Approximate values from a learned model for materials that may not exist:

With ML-DFT (r2SCAN), we obtain for K2Sm2IrO7 in P1 (at 300 K) a phonon frequency below which 50% of the heat is carried of 42.3 cm^-1. With ML-r²SCAN+U, we obtain for AlMnSbO6 in P312 (at 300 K) a phonon frequency below which 50% of the heat is carried of 101 cm^-1. With ML-DFT (r2SCAN), we obtain for orthorhombic Ba2CaF6 in Immm (300 K) a phonon frequency below which 50% of the heat is carried of 46.5 cm^-1. With ML-r²SCAN+rVV10, we obtain for CuScTeS in I212121 (at 300 K) a phonon frequency below which 50% of the heat is carried of 31.4 cm^-1. Calculations on monoclinic Sr4Cu2O7 in P21/c (300 K) with ML-DFT (r2SCAN) yield a phonon frequency below which 50% of the heat is carried of 57.4 cm^-1. With ML-DFT (r2SCAN), we obtain for cubic copper tantalum sulfide in P-43m (300 K) a phonon frequency below which 50% of the heat is carried of 38.0 cm^-1. With ML-DFT (r2SCAN), we obtain for orthorhombic BiIn2TaO8 in Cmmm (300 K) a phonon frequency below which 50% of the heat is carried of 73.7 cm^-1. With ML-r²SCAN+rVV10, we obtain for rhombohedral GaSiS in R-3m (300 K) a phonon frequency below which 50% of the heat is carried of 73.6 cm^-1. With ML-DFT (r2SCAN), we obtain for triclinic Fr2RbF3 in P-1 (300 K) a phonon frequency below which 50% of the heat is carried of 25.6 cm^-1. Calculations on orthorhombic ordered Mg0.5Cd0.5P2 in F222 (300 K) with ML-r²SCAN+rVV10 yield a phonon frequency below which 50% of the heat is carried of 36.8 cm^-1. With ML-r²SCAN+rVV10, we obtain for cubic Cs15RaSiGe3As11 in Pn-3m (300 K) a phonon frequency below which 50% of the heat is carried of 17.6 cm^-1. With ML-r²SCAN+rVV10, we obtain for orthorhombic CoMnS2 in Aem2 (300 K) a phonon frequency below which 50% of the heat is carried of 46.5 cm^-1. With ML-DFT (r2SCAN), we obtain for rhombohedral CaHf4(AsO4)6 in R-3 (300 K) a phonon frequency below which 50% of the heat is carried of 46.1 cm^-1. With ML-r²SCAN+rVV10, we obtain for rhombohedral TlHoSe2 in R-3m (300 K) a phonon frequency below which 50% of the heat is carried of 40.5 cm^-1. With ML-DFT (r2SCAN), we obtain for monoclinic Ba3Tl2CrO9 in P21 (300 K) a phonon frequency below which 50% of the heat is carried of 37.1 cm^-1. With ML-r²SCAN+rVV10, we obtain for tetragonal CsKSe in P4/nmm (300 K) a phonon frequency below which 50% of the heat is carried of 32.5 cm^-1. Calculations on trigonal GeSiAsP in P3m1 (300 K) with ML-r²SCAN+rVV10 yield a phonon frequency below which 50% of the heat is carried of 70.3 cm^-1. With ML-DFT (r2SCAN), we obtain for trigonal BaTiIrO6 in P312 (300 K) a phonon frequency below which 50% of the heat is carried of 50.7 cm^-1. With ML-r²SCAN+U, we obtain for triclinic Li2Mn(SeO4)2 in P1 (300 K) a phonon frequency below which 50% of the heat is carried of 51.9 cm^-1. Calculations on trigonal Ba2CaSe3 in P-3m1 (300 K) with ML-r²SCAN+rVV10 yield a phonon frequency below which 50% of the heat is carried of 52.3 cm^-1. With ML-r²SCAN+rVV10, we obtain for tetragonal ordered CaTe0.5S0.5 in P-4m2 (300 K) a phonon frequency below which 50% of the heat is carried of 43.2 cm^-1. With ML-r²SCAN+rVV10, we obtain for triclinic BaAu2VSeS3 in P1 (300 K) a phonon frequency below which 50% of the heat is carried of 25.3 cm^-1. Calculations on hexagonal rubidium hexafluorouranate(IV) in P-62m (300 K) with ML-r²SCAN+U yield a phonon frequency below which 50% of the heat is carried of 44.9 cm^-1. Calculations on orthorhombic magnesium sulfite in Pnma (300 K) with ML-DFT (r2SCAN) yield a phonon frequency below which 50% of the heat is carried of 102 cm^-1.